LiPtH₃ (#63) / ML-r2SCAN / ΔH_f -0.3 eV per atom
Ba2CuBi3Ge4 (P-4m2), neutral Bi vacancy, Bi-rich / ML-r2SCAN / formation energy E_f 0.1 eV
CoV₅O₁₂ (#173) / ML-HSE06 / electronic part of the relative permittivity (ε_el) 5.5
VO₂Br (#62) / ML-HSE06 / estimated energy band gap 2.3 eV
BaTiO3/Ba0.5Pb0.5TiO3 on SrTiO3(001) / an ML model of a dielectric-dependent hybrid with spin–orbit coupling (remark: this method failed a lab check) / hole barrier from BaTiO₃ into Ba₀.₅Pb₀.₅TiO₃ -0.7 eV
F4̄3m InSb(110)/Pm3̄m CsHgF₃(100) interface / ML-r2SCAN+rVV10 with HSE06 band edges / hole barrier from InSb into CsHgF₃ 2.0 eV
P (R-3m), dilute Cr solute / ML-r2SCAN+rVV10 / solution energy referenced to the solute's elemental chemical potential 0.0 eV
Im-3m K(110) on P4/nmm LiOH(001) / ML-r2SCAN+rVV10 with HSE06 band edges (remark: this method failed a lab check) / n-SBH 0.9 eV
CsMnCdBi₂ (#131) / ML-r2SCAN / bulk elastic modulus 23 GPa
GdLuAl2O6 (Pmn21) / ML-r2SCAN / electronic part of the relative permittivity (ε_el) 4.0
TaGeHfTiOx glass (Ta:Ge:Hf:Ti = 74:13:8:5) / ML-r2SCAN with HSE06's shift (remark: a learned potential made the glass; this method failed a lab check) / estimated Tauc band gap 4.7 eV
HgSe/Ge heterostructure grown on Ge(110) / ML-HSE06 with spin–orbit coupling (remark: this method failed a lab check) / hole barrier from HgSe into Ge -0.3 eV